Gd$_{6}$Mn$_{3}$SeN$_{2}$ (C2/m, #12) by ML-r2SCAN -> inverse volume compressibility 73 GPa
InAuSnAs (P3m1, #156) by ML-r2SCAN -> inverse volume compressibility 64 GPa
Li₂AlScSe₄ (P422) by ML-r²SCAN+rVV10 -> inverse volume compressibility 53 GPa
K$_{2}$TiSi$_{2}$O$_{7}$ (C2/c, #15) by ML-r2SCAN -> inverse volume compressibility 69 GPa